According to ML-r2SCAN, Ba2 O7 P1 V1 (space group Cm, No. 8) has an ε_inf of 3.0.

At the ML-HSE06, on the structure from r²SCAN level, Ag2 F6 Ge1 O2 Ru1 (space group P-1, No. 2) shows a HSE06 electronic dielectric constant of 3.3.